Predictions of a model fitted to DFT for real and hypothetical materials.

formula  space group  method  square root of the mean-square Fermi velocity [×10⁵ m/s]
TaRh2P  No. 62  ML-r2SCAN  2.52
Sc3NiGa3Ge2  No. 189  ML-r2SCAN  3.96
SrSc2InCu6Pd6  No. 123  ML-r2SCAN  5.34
Ni4Pt  I4/m  ML-r2SCAN  3.79
Sr2Th2Pd3Pt3  No. 99  ML-r2SCAN  4.73
Co2PtSb6  No. 162  ML-r2SCAN  4.83
La3MgCo  No. 2  ML-r2SCAN  2.41
PdRhO3  No. 65  ML-r2SCAN  2.01